Predictions of a model fitted to DFT for real and hypothetical materials.

crystal & method & remark & result \\
\hline
VIr on a BAs(001) substrate & ML-r2SCAN & - & interface energy 1.4 J/m² \\
Pm-3m NdB6(111) on I41/amd ZrSiO4(110), fit 2 & ML-r2SCAN+rVV10 with HSE06 band edges & this method failed a lab check; 4f levels left out & electron barrier 1.4 eV \\